Surrogate-model predictions

ML-estimated r2SCAN+rVV10 predicts that a film of orthorhombic Mo2C(101) on CsCl-type SmRh(100) has an ideal work of separation (W_sep) of 4.4 J/m^2. ML-estimated r2SCAN+rVV10 gives a film of hexagonal Re(0001) on trigonal SiO2(10-10) (remark: this method failed a lab check: work of separation) an ideal work of separation (W_sep) of 2.96 J/m^2. ML-estimated r2SCAN+rVV10 gives a film of monoclinic Nb6C5(11-1) on hexagonal Ru(10-11) an ideal work of separation (W_sep) of 4.36 J/m^2. ML-estimated r2SCAN+rVV10 gives a film of cubic TaN(100) on cubic RbCl(100) (remark: this method failed a lab check: work of separation) an ideal work of separation (W_sep) of 0.35 J/m^2. ML-estimated r2SCAN+rVV10 gives a film of body-centered tetragonal In(001) on monoclinic NbAs2(20-1) an ideal work of separation (W_sep) of 1.61 J/m^2. ML-estimated r2SCAN+rVV10 predicts that a film of antifluorite Be2C(111) on cuprite Cu2O(111) has an ideal work of separation (W_sep) of 1.87 J/m^2. ML-estimated r2SCAN+rVV10 gives Na(110) on top of N-terminated MoN(11−20) (δ-MoN structure) (remark: this method has passed no lab check, and failed one on pairs that react) a separation work of 1.49 J/m^2. ML-estimated r2SCAN+rVV10 predicts that a film of cubic GaN(110) on cubic KBr(100) has an ideal work of separation (W_sep) of 0.66 J/m^2.